## RhPdSn2 (space group Pmc21)
ML-DFT (r2SCAN) results
plasma energy ħω_p: 4.10 eV

## amorphous SiO2/HfO2 gate stack with 75% Sr–25% Mg oxide dipole layer
ML-DFT (r2SCAN) results
remark: a learned potential made the glass; this method failed a lab check; the HfO2 is largely crystalline
Vth shift: -1.007 V

## film of Co2FeAl(110) on CdZnTe2(001) [zincblende (100)]
ML-r2SCAN+rVV10 with HSE06 band edges results
remark: this method failed a lab check
Schottky barrier height for electrons: 0.86 eV

## Sr4InIrO8(010) slab (space group #65)
ML-DFT (r2SCAN) results
VBM depth below vacuum: 2.99 eV